{"formula": "Be3NiTe2", "sg": "R-3m, #166", "case": "(01-15) face", "xc": "ML-r²SCAN", "E_vac − E_F [eV]": 4.39}
{"formula": "C2H12B2N2", "sg": "P2_1/c, #14", "xc": "ML-r²SCAN and r²SCAN+rVV10", "ε(0)": 3.82}
{"formula": "amorphous 52.6ZrO2-42.1HfO2-5.3Sc2O3 (mol%)", "xc": "ML-r²SCAN", "remark": "a learned potential made the glass", "ε_s": 21.8}
{"formula": "CsH6IrMn", "sg": "P6_322, #182", "xc": "ML-r²SCAN", "electronic dielectric constant": 3.81}
{"formula": "Sc", "sg": "P4_2/mnm, #136", "case": "(001) face", "xc": "ML-PBEsol", "E_vac − E_F [eV]": 3.33}
{"formula": "AlBPt7Sn2", "sg": "Pmmn, #59", "xc": "ML-r²SCAN", "intraband plasma frequency [eV]": 3.67}
{"formula": "Ni2B on AlGaN2 (000-1)", "xc": "ML-r²SCAN", "specific interfacial energy [J/m²]": 2.29}
{"formula": "Sr2CaGe3O9", "sg": "Pm", "case": "Ge vacancy, in the growth that favours it most", "xc": "ML-r²SCAN with HSE06 band edges", "remark": "further charges may be stable", "formation energy with the Fermi level at midgap [eV]": 4.55}
{"formula": "AlBiMgS4", "sg": "P4/nnc, #126", "case": "interstitial magnesium", "xc": "ML-r²SCAN+rVV10 with HSE06 band edges", "remark": "further charges may be stable", "ε(0/1+) − E_v [eV]": 2.15}
{"formula": "Y on diamond (110)", "xc": "ML-r²SCAN", "specific interfacial energy [J/m²]": 2.62}
{"formula": "Cu2GeO4", "sg": "P4_2/mcm, #132", "xc": "ML-r²SCAN+U", "ΔE_f [eV/atom]": -1.20}
{"formula": "Pm-3m TbHg(110) on P-4m2 AlGaAs2(112) [zincblende (110)]", "xc": "ML-r²SCAN+rVV10 with HSE06 band edges", "remark": "this method failed a lab check; 4f levels left out", "Φ_Bn [eV]": 0.72}
{"formula": "Ba2Zn2O2SeS", "sg": "P3m1", "xc": "ML-r²SCAN", "ε(0)": 11.6}
{"formula": "CTi", "sg": "Fm-3m, #225", "xc": "ML-r²SCAN", "electron-phonon resistivity at 300 K [micro-ohm cm]": 12.1}
{"formula": "CdCl2", "sg": "R-3m, #166", "case": "(0001) face", "xc": "ML-r²SCAN+rVV10", "VBM depth below vacuum [eV]": 8.23}
{"formula": "GeSi2Sn2Te9Zn", "sg": "R3c, #161", "xc": "ML-r²SCAN and r²SCAN+rVV10", "electronic dielectric constant": 13.0}
{"formula": "amorphous 62.2ZrO2-26.7SiO2-11.1Al2O3 (mol%)", "xc": "ML-r²SCAN", "remark": "a learned potential made the glass", "ε_s": 14.4}
{"formula": "SrSn0.25Ti0.75O3/Na0.5Ag0.5TaO3 on LaAlO3(001)", "xc": "an ML model of a dielectric-dependent hybrid+SOC", "remark": "this method failed a lab check", "VBO (SrSn0.25Ti0.75O3 − Na0.5Ag0.5TaO3) [eV]": -0.76}
{"formula": "C2Hf3In MAX phase", "case": "Hf_In + In_Hf antisite pair, charge: 0", "xc": "ML-r²SCAN", "energy required to interchange two atoms on nearby lattice sites [eV]": 4.42}
{"formula": "As2O3", "sg": "R-3, #148", "case": "(0001) face, from the bulk band edges", "xc": "ML-HSE06", "VBM depth below vacuum [eV]": 6.07}
{"formula": "Ag3Mg/a-ZrO2", "xc": "ML-r²SCAN", "remark": "a learned potential made the glass", "ideal work of separation with unrelaxed surfaces [J/m²]": 1.38}
{"formula": "amorphous Si0.72Mg0.24B0.04O1.309N0.287", "xc": "ML-r²SCAN+rVV10", "remark": "a learned potential made the glass", "formation energy [eV/atom]": -2.57}
{"formula": "CSr2", "sg": "Fd-3m, #227", "xc": "ML-r²SCAN", "ΔE_f [eV/atom]": 0.11}
{"formula": "Co33Ga3Ge3LaZn24", "sg": "Cmm2, #35", "case": "(001) face", "xc": "ML-RPBE", "ΔE_O (RPBE) [eV]": -0.39}
{"formula": "As2Ba3O8", "sg": "R-3m, #166", "case": "substitutional potassium impurity at the barium site", "xc": "ML-DD-RSH-CAM", "remark": "further charges may be stable", "acceptor ionization energy (1-/0) [eV]": 2.15}
{"formula": "AlVO4", "sg": "P-1", "case": "Zr on V's site", "xc": "ML-HSE06", "remark": "further charges may be stable", "ε(0/1+) − E_v [eV]": 0.99}
{"formula": "FH13N16O2Se", "sg": "P-1, #2", "xc": "ML-r²SCAN+rVV10", "hole effective mass [m_e]": 14.5}
{"formula": "hexagonal In2Se3 (10-10)/rhombohedral IrF3 (10-11) interface", "xc": "ML-r²SCAN+rVV10 with HSE06 band edges", "VBO (In2Se3 − IrF3) [eV]": 0.13}
{"formula": "amorphous 85.1ZnO-8B2O3-6.9Bi2O3 (mol%)", "xc": "ML-r²SCAN with HSE06's shift", "remark": "a learned potential made the glass; this method failed a lab check", "predicted Tauc gap [eV]": 2.88}
{"formula": "Ag4CaSn5", "sg": "Immm, #71", "xc": "ML-r²SCAN", "intraband plasma frequency [eV]": 4.93}
{"formula": "film of cubic TiC (100) on cubic Mg2Ge (110)", "xc": "ML-r²SCAN+rVV10 with HSE06 band edges", "remark": "this method failed a lab check", "Φ_Bn [eV]": 0.03}
{"formula": "Na2O4TiZn", "sg": "I-4, #82", "xc": "ML-r²SCAN", "hole effective mass [m_e]": 4.3}